Approximate values: calculated results with some random noise added.

The short answer is that the approximate r2SCAN meta-GGA E_mig for 3D diffusion for V_Co-mediated Sn_Co diffusion in cubic CoSi2 (Fm-3m, fluorite-type) (remark: In r2SCAN the search met a form with two or more host atoms on other elements' sites, 1.5 eV under the path's top) is about 3.5 eV.
Approximate HSE06 hybrid DFT | S on P's site next to interstitial H in zinc-blende InP (F-43m) | metastable charge-state transition level (2+/1+) referenced to the VBM | about 1.17 eV
Within approximate r2SCAN meta-GGA, the ΔE relative to the closest pair (lowest found, q = 0, d = 4.72 Å) for the carbon–vacancy complex (C_O–V_O) in monoclinic HfO2 (P2_1/c) comes to about 1.4 eV.
With exchange and correlation described by approximate r2SCAN (Ansatz, on VASP's structure, spin orbit: False), the bulk-to-site segregation energy for Si-site Sn at the junction of amorphous Ti0.50(Si,Ge)0.50 with Si0.5Ge0.5 (sample no. 9, layer 2, site no. 1, local environment: 2 Ge, 2 Si) is about 0.2 eV.
For the change in the band discontinuities ΔEv and ΔEc (Al0.25Ga0.75N minus GaN) of the Mn-for-Al or Mn-for-Ga substitution at the heterointerface of Al0.25Ga0.75N on (0001)-oriented GaN (2.85 x 10^14 cm^-2), approximate r2SCAN meta-GGA yields 0.14 eV.
At the approximate HSE06 hybrid DFT level, the Eb for Li_Ga′′ + H_i^{•} → (Li_Ga–H_i)′ (positive if bound) for the lithium–hydrogen complex (Li_Ga–H_i) in monoclinic Ga2O3 is about 1.7 eV.
Approximate r2SCAN meta-GGA migration barrier along [0 0 1] for migration of the hafnium interstitial in tetragonal ZrSiO4 (I4_1/amd, zircon-type, 2+ charge state) (remark: In r2SCAN a form with the displaced host atom further from the guest, or the host further rearranged, lies up to 0.1 eV below the lowest compact form): about 0.67 eV.
In the approximate r2SCAN meta-GGA description of Sn solute in Ti at 600 K, the minimum segregation energy is -0.34 eV.
For the Cd0.9375Mg0.0625S0.9375Te0.0625/Hg0.5625Mg0.4375S0.75Se0.25 interface, pseudomorphic on InP(110), the approximate HSE06 + SOC barrier height for holes going from the first layer to the second layer is about 0.11 eV.
Based on approximate r2SCAN+rVV10 with HSE06 band edges, the barrier height for holes going from the film to the substrate for a NdAlO3(0001) [R-3c]/MgF2(101) [P4_2/mnm] junction (remark: 4f levels left out) is estimated at about 2.26 eV.
For a system consisting of Ge migration by the vacancy mechanism in TiO2 (P42/mnm, rutile, on Ti's site, paired with a vacancy of Ti, charge -4), the approximate r2SCAN meta-GGA upper limit on E_mig for 3D diffusion is 2.08 eV.
Entry for V_Pt-mediated Ru_Pt diffusion in cubic Pt (Fm-3m, fcc) (remark: The final single points moved r2SCAN's barrier by -0.27 eV, so it depends on the k-points, or on which electronic state a run finds): approximate r2SCAN meta-GGA E_f^vac = 0.62 eV.
With exchange and correlation described by approximate HSE06 hybrid DFT, the Eb for neutral defects (positive if bound) for the tellurium–vacancy complex (Te_As–V_As) in cubic GaAs (remark: the host may rearrange around Te_As–v_As(0); Te_As–v_As can rearrange into a lower defect; v_As can rearrange into a lower defect) is 1.46 eV.
With exchange and correlation described by approximate r2SCAN meta-GGA, the impurity segregation energy (interface minus bulk Si0.5Ge0.5) for an interfacial As_Ge or As_Si defect in the Si0.5Ge0.5/Si(111) heterostructure (1.95 x 10^14 cm^-2) (remark: the alloy is an ordered stand-in) is about -0.04 eV.
